ML estimates for real and hypothetical materials (not simulated directly):

compound & theory & remark & barrier height for holes going from the first layer to the second layer [eV] \\
\hline
β-In0.25Ga1.75O3/β-Al0.75In0.5Ga0.75O3 on β-In0.5Ga1.5O3(010) & an ML model of a dielectric-dependent hybrid with spin–orbit coupling & this method failed a lab check & -0.02 \\
SrSnO3/K0.5Ag0.5Ta0.25Sb0.75O3 heterojunction, strained to YInO3 (001) & an ML model of a dielectric-dependent hybrid with spin–orbit coupling & this method failed a lab check & -0.73 \\
Sr0.5Pb0.5Zr0.75Ti0.25O3/PbSn0.5Ti0.5O3 heterojunction, strained to Sr0.5Pb0.5Zr0.25Ti0.75O3 (001) & an ML model of a dielectric-dependent hybrid with spin–orbit coupling & this method failed a lab check & 0.12 \\
KNbO3/K0.5Ag0.5TaO3 on KTa0.5Nb0.5O3(001) & an ML model of a dielectric-dependent hybrid with spin–orbit coupling & this method failed a lab check & -0.07 \\
β-AlGaO3/β-Al0.25In0.25Ga1.5O3 heterojunction, strained to β-In0.25Ga1.75O3 (−201) & an ML model of a dielectric-dependent hybrid with spin–orbit coupling & this method failed a lab check & -0.21 \\
LaYO3/LaLu0.75Y0.25O3 heterojunction, strained to SrHf0.5Ti0.5O3 (001) & an ML model of a dielectric-dependent hybrid with spin–orbit coupling & this method failed a lab check & -0.35 \\
K0.5Ag0.5SbO3/CaSnO3 heterojunction, strained to K0.5Na0.5NbO3 (001) & an ML model of a dielectric-dependent hybrid with spin–orbit coupling & this method failed a lab check & 1.21 \\
NaSbO3/La0.5Y0.5ScO3 heterojunction, strained to SrTiO3 (001) & an ML model of a dielectric-dependent hybrid with spin–orbit coupling & this method failed a lab check & -0.91 \\
β-Al1.5In0.5O3/β-AlGaO3 heterojunction, strained to β-Al1.25In0.5Ga0.25O3 (−201) & an ML model of a dielectric-dependent hybrid with spin–orbit coupling & this method failed a lab check & 0.06 \\
BaSnO3/NaSbO3 heterojunction, strained to KTaO3 (001) & an ML model of a dielectric-dependent hybrid with spin–orbit coupling & this method failed a lab check & 0.05 \\
Ba0.5Pb0.5Hf0.25Ti0.75O3/LaAl0.5Y0.5O3 heterojunction, strained to SrHfO3 (001) & an ML model of a dielectric-dependent hybrid with spin–orbit coupling & this method failed a lab check & 0.64 \\
YAl0.5Sc0.5O3/Na0.5Ag0.5SbO3 on KNb0.5Sb0.5O3(001) & an ML model of a dielectric-dependent hybrid with spin–orbit coupling & this method failed a lab check & -0.68 \\